These calculated values have been blurred a little, so none is exact

When the Zr_Si-K_i pair in α-quartz SiO2 [P3221] is calculated with approximate HSE06 (remark: the host may rearrange around Zr_Si–K_i(-1); Zr_Si–K_i(-1) may not be converged), the E(+1/-1) − E_VBM is 6.71 eV.

We ran approximate HSE06 on a complex of a vacant silicon site and interstitial hydrogen in 4H-SiC (remark: v_Si–H_i can rearrange into a lower defect) and found that its energy of the -1/-2 transition below the conduction band bottom is 0.77 eV.

When the W_In-O_i pair in bixbyite In2O3 is calculated with approximate HSE06, the neutral-state association energy is 3.61 eV.

When one C atom in place of a host N atom paired with one Mg atom in place of a host Ga atom at nearest-neighbour distance in wurtzite GaN [P63mc] is calculated with approximate HSE06, the ε(+4/+2) referenced to the valence band edge is 0.45 eV.